Properties predicted by machine learning (not simulated directly)

With ML-r²SCAN with HSE06 band edges, we obtain for YAu on Ge(001) (remark: this method failed a lab check) an electron barrier height of 0.2 eV.
With ML-r²SCAN+rVV10, we obtain for TaPaSnSe3 (Cmcm) a ΔHf of -0.9 eV/atom.
Calculations on orthorhombic S5Al2Se6 (Pbam) with ML-r²SCAN+rVV10 (remark: without LO-TO splitting) yield a top zone-centre optical mode of 502 1/cm.
Calculations on Ca0.5Pb0.5HfO3/YSc0.75In0.25O3 on Ca0.5Pb0.5HfO3(001) with an ML model of a dielectric-dependent hybrid + spin-orbit coupling (remark: this method failed a lab check) yield an Ev(first layer) - Ev(second layer) of 1.0 eV.